Properties predicted by machine learning for known or invented materials:

With ML-r2SCAN+rVV10, we obtain for glassy Ge21Sb40P15Te24 (at.%) (remark: a learned potential made the glass) a per-atom formation energy of 0.1 eV per atom.

With ML-r2SCAN+rVV10 with HSE06 band edges, we obtain for an I4/mcm AgAuF4 (112)/Cmc2_1 BaMgF4 (010) stack a valence band offset (AgAuF4 relative to BaMgF4) of 2.0 eV.

With ML-r2SCAN meta-GGA, we obtain for TaAu5Zn2 (I4/mmm) a bulk modulus K of 158 GPa.

Calculations on F_O in lanthanum zinc titanate (La2ZnTiO6) (P2_1/c) with ML-r2SCAN with HSE06 band edges (remark: further charges may be stable) yield a (+1/0) defect level above the top of the valence band of 3.9 eV.